Machine-learning estimates, not calculations

surrogate r²SCAN+rVV10 run on Pd (111) [Fm3̄m] on Ti₅Si₃ (0001) [P6₃/mcm] finished: work of separation = 4.73 J/m²
surrogate r²SCAN+rVV10 run on P-4m2 Si3Ge(110) [diamond structure (100)] on I41/a CaWO4(001) finished: work of separation = 1.45 J/m²
surrogate r²SCAN+rVV10 run on PdCoO₂ (0001) [R3̄m] on ZnPtF₆ (011̄2) [R3̄] (remark: this method failed a lab check: work of separation) finished: work of separation = 1.51 J/m²
surrogate r²SCAN+rVV10 run on film of Zn (0001) on LiTaO₃ (112̄0) (lithium niobate type) (remark: this method failed a lab check: a work of adhesion's change between two substrates) finished: work of separation = 0.57 J/m²